About these data: all values are estimated by a machine-learned model of the named method and are neither calculated nor measured. Some random noise has been added.

If ML-estimated HSE06 is used for a defect pair in bulk hexagonal BN with an interstitial Cu atom next to S occupying one N site, the resulting neutral-pair binding energy is 0.53 eV.
The ML-estimated HSE06 functional places the pair binding energy for Pd at an interstitial site adjacent to substitutional Sb on the Si site in SiGe (F-43m) (remark: all defects neutral) at 0.3 eV.
For the vacancy-dopant cluster binding energy (amount by which the neutral cluster lies below all its isolated neutral parts) for a vacancy with two Be and two Zn on neighbouring lattice sites in silicon, the ML-estimated HSE06 value is 6.8 eV.
Modelling the In(101)/TaN-ended Ta2N(11-21) (ε-Fe2N structure) junction incorporating O at 0.91 monolayer coverage (remark: this method has passed no lab check, and failed one on pairs that react) with ML-estimated r2SCAN+rVV10, one finds that the relaxed separation energy per unit area is 0.8 J/m².
If ML-estimated HSE06 is used for interstitial Na paired with an extra B atom between lattice sites at nearest-neighbour distance in θ-Al2O3, the resulting complex binding energy (sum of the two neutral formation energies minus that of the neutral pair) is 0.7 eV.
For Ca on a host lattice site paired with an extra S atom between lattice sites at nearest-neighbour distance in Ge (Fd-3m), the ML-estimated HSE06 neutral complex binding energy is about 2.0 eV.
The value we adopt for the ML-estimated HSE06 binding energy (drop in energy from two distant neutral defects to one neutral pair) of Hf on the Al sublattice next to Mo occupying one Al site in α-Al2O3 is 1.18 eV.
Property: pair stabilization energy (energy saved by combining two neutral defects into a neutral complex); system: the Ag-on-Mo substitution paired with an extra Al atom between lattice sites at nearest-neighbour distance in MoS2 (P63/mmc); ML-estimated HSE06 value: 2.2 eV.
For the In(101)/Ni2Si(210) (Co2Si structure) interface after the addition of 0.50 ML of Ti (remark: this method has passed no lab check, and failed one on pairs that react), ML-estimated r2SCAN+rVV10 gives the relaxed adhesion energy (work per area to split the interface, minimized over which surface keeps the impurity) as 2.53 J/m2.
Result for the interface between Mo(110) and AlPO4(10-12) (berlinite structure) containing N at a coverage of 0.89 ML (remark: not checked against measurements), ML-estimated r2SCAN level, work of separation: 0.35 J/m2.
If ML-estimated r2SCAN+rVV10 is used for the Tl(0001)-on-Na2O(111) (antifluorite structure) interface carrying Mg at 5.5 atoms per nm² (remark: this method failed a lab check: a work of adhesion's change between two substrates), the resulting relaxed separation energy per unit area is 1.1 J/m2.
